Pt(001) on ZrSi(111) (FeB structure) / ML-r²SCAN+rVV10 (remark: this method failed a lab check) / work of separation W_sep 4.92 J m-2
Zr-doped Ag at 900 K / ML-DFT-r2SCAN / segregation free energy at grain boundaries (ΔF_seg) -0.12 eV
Sc2ZrTe4 (space group C2/m) / ML-DFT-HSE06 / estimated band gap 0.00 eV
orthorhombic RhAs2 (rhodium diarsenide) (space group Pnnm), (0 1 0) face / ML-DFT-r2SCAN / vacuum work function 4.94 eV
R-3m Pt3Te4(0001) on P63/mmc Ti2GaN(10-11) / ML-r²SCAN+rVV10 (remark: this method failed a lab check) / work of separation W_sep 1.60 J m-2
rhombohedral In8NbSr4Ge3O24 (space group R3) / ML-DFT-HSE06 / estimated band gap 0.75 eV
Ba0.5Sr0.5ZrO3/KTa0.5Nb0.5O3 interface, coherently strained to (001)-oriented LaInO3 / an ML model of a dielectric-dependent hybrid + spin-orbit coupling (remark: this method failed a lab check) / VBM of Ba0.5Sr0.5ZrO3 relative to KTa0.5Nb0.5O3 -0.55 eV
tetragonal Rh4Sc3YSr8O20 (space group P-4m2) / ML-DFT-r2SCAN / hole mass 3.6 m_e
orthorhombic Sc2S3 (scandium sesquisulfide) (space group Amm2) / ML-PBE0 / estimated band gap 2.39 eV
monoclinic Au6PdTi2 (space group C2/m) / ML-DFT-r2SCAN / bulk elastic modulus 163 GPa
orthorhombic AgBSe2 (space group Pna21) / ML-DFT-HSE06 / high-frequency dielectric constant 7.23
amorphous (Nb2O5)0.87(Al2O3)0.07(La2O3)0.06 / ML-r²SCAN+rVV10 (remark: a learned potential made the glass) / mass density (ρ) 4.29 g/cm^3
LuInS3 (space group Pmc21) / ML-r²SCAN+rVV10 / bulk elastic modulus 40.9 GPa
FeHf3F15 (space group R-3c) / ML-r²SCAN+U (remark: without LO-TO splitting) / highest phonon wavenumber at q = 0 (without LO–TO splitting) 671 1/cm
crystalline RuTi gate electrode on a-ZrO2 / ML-DFT-r2SCAN (remark: a learned potential made the glass; this method failed a lab check) / EWF 3.83 eV
amorphous Co81Al11La8 oxide / ML-r²SCAN+rVV10 (remark: a learned potential made the glass) / mass density (ρ) 5.50 g/cm^3
hexagonal YCu5 (10-10)/orthorhombic Sr2Ta2O7 (010) / ML-r²SCAN+rVV10 with HSE06 band edges (remark: this method failed a lab check) / Schottky barrier height for electrons -0.06 eV
Li3PbC (space group R-3), (01-15) surface / ML-DFT-r2SCAN / surface energy σ 0.48 J m-2
amorphous Si0.67B0.33O1.451N0.256 / ML-DFT-r2SCAN (remark: a learned potential made the glass) / εs 4.08
Ru (0001)/monolayer GaSe contact / ML-r²SCAN+rVV10 with HSE06 band edges (remark: this method failed a lab check) / Schottky barrier height for electrons 0.90 eV
monoclinic Sr3Si2Cl4 (space group C2/c), neutral Cl vacancy, Cl-rich / ML-r²SCAN+rVV10 / energy of formation 4.67 eV
tetragonal Pt2PdV (0 0 1) surface (space group P4/mmm) / ML-DFT-r2SCAN / vacuum work function 4.55 eV
monoclinic CrTlCs2SiF10 (space group C2/c) / ML-DFT-r2SCAN / mean κ_lat at room temperature with no phonon–isotope scattering (r2SCAN phonon BTE) 0.51 W/m·K
InP/In0.25Ga0.75As0.1875Sb0.8125 on InP(001) / ML-HSE06 + spin-orbit coupling (remark: this method failed a lab check) / CBM of In0.25Ga0.75As0.1875Sb0.8125 relative to InP 0.26 eV